1. SrCa(SO4)2 (P-3m1), sulfur vacancy (V(S)), Δμ at the growth limit of lowest defect ΔHf: ML-r2SCAN with HSE06 band edges (remark: further charges may be stable) defect formation energy E^f for a mid-gap Fermi level 4.90 eV